# Machine-learning estimates for real and hypothetical materials (not simulated directly)

[ML-DD-RSH-CAM] NaW2O5(VO4) [C2], V vacancy (remark: further charges may be stable): charge-state transition level (0/+) referenced to the VBM = 1.87 eV
[ML-r2SCAN] amorphous SiO2/HfO2 with an oxide layer of Tl (remark: a learned potential made the glass; this method failed a lab check; the HfO2 is largely crystalline): Vth shift = -1.157 V
[ML-r²SCAN+rVV10] monolayer ZrSe2 on Cu(111): unrelaxed work of adhesion = 1.04 J/m^2
[ML-r2SCAN] ScTlGe2O6 [C2/c, no. 15]: ε(0) = 15.8